The following values are all machine-learning estimates of the named functional's results, rather than calculations or measurements. Some random noise has been added.

Entry for N occupying one Si site where Ir2Si meets Si (110) (remark: an idealized interface): ML-predicted r2SCAN meta-GGA interfacial segregation energy (energy at the preferred interface site, taking the semiconductor interior as zero) = about -1.59 eV.
The value we adopt for the ML-predicted HSE06 hybrid DFT incremental interstitial binding energy of the complex formed when Mo at an interstitial site joins the vacancy-centred Te2V cluster in diamond-cubic Ge (Fd-3m) (remark: all defects neutral) is 2.2 eV.
Using ML-predicted r2SCAN meta-GGA, we find that the segregation energy per atom (most stable interface position minus a position inside the semiconductor) for Si on the Ge sublattice at the Ge (001) face beneath a layer of Eu (bcc) (remark: an idealized interface) is -0.2 eV.
Turning to an interstitial Cr atom at the buried interface of LaGe (relaxed from COD 7222537)-covered SiGe (001) (remark: an idealized interface), the ML-predicted r2SCAN meta-GGA interfacial dopant segregation energy amounts to about -1.8 eV.
The ML-predicted HSE06 hybrid DFT functional places the binding energy E_b for neutral pair from neutral constituents (positive = bound) for the (v_Zr + Se_O) complex in zirconium(IV) silicate (I41/amd) at 6.63 eV.
When F on Ge's site next to Hf on Ge's site in diamond-cubic Ge (Fd-3m) is treated with ML-predicted HSE06 hybrid DFT, the association energy (neutral defects, positive = bound) is 3.0 eV.
According to ML-predicted r2SCAN+rVV10, the relaxed film-substrate work of separation for a film of NiAl (110) on molybdenum disilicide-type MoSi2 (001) with O at a coverage of 0.40 ML at the interface (remark: this method has passed no lab check, and failed one on pairs that react) equals 2.2 J m-2.
The value we adopt for the ML-predicted r2SCAN meta-GGA segregation energy of the Pd_i defect at the buried interface of a-Ti0.6Zn0.4O1.6-covered SiGe (001) (remark: an idealized interface; a learned potential made the glass) is about -0.63 eV.
The ML-predicted r2SCAN meta-GGA value of the segregation energy per dopant atom for Al on a host lattice site at the Si3Ge (001) face beneath a layer of a-Al2O3 (remark: an idealized interface; a learned potential made the glass) is -1.26 eV.
At the ML-predicted HSE06 hybrid DFT level, the E_bind for neutral defects (energy released on pairing) for Sn_Ge-P_Ge in α-Ge is 0.6 eV.
According to ML-predicted r2SCAN+rVV10, the relaxed work of adhesion for the Ir (001)-on-Fe2P-type Pd2Si (0001) interface carrying 1.00 ML of Si (remark: this method has passed no lab check, and failed one on pairs that react) equals about 3.19 J m-2.
ML-predicted HSE06 hybrid DFT | a monovacancy with two P substituted in its first shell in Ge | total binding energy (neutral cluster relative to all its separate neutral parts, positive if bound) | 2.9 eV
When a vacancy of O next to interstitial Li in wurtzite BeO (P63mc) is treated with ML-predicted HSE06 hybrid DFT, the binding energy (positive if they attract) (between neutral defects) is 2.1 eV.
System: indium-site hafnium paired with a platinum interstitial in bixbyite In₂O₃ (Ia3̄); functional: ML-predicted HSE06 hybrid DFT; binding energy (positive if they attract) (between neutral defects): 0.5 eV.
Method: ML-predicted HSE06 hybrid DFT; property: neutral complex binding energy; structure: a pair of adjacent defects in single-layer MoSe2 comprising an adsorbed Au atom and H substituting for Se; value: about 1.9 eV.
ML-predicted HSE06 hybrid DFT | one Pt atom in an interstitial position bound to a vacancy whose nearest neighbours include four As in Si (remark: all defects neutral) | incremental interstitial binding energy | 2.0 eV
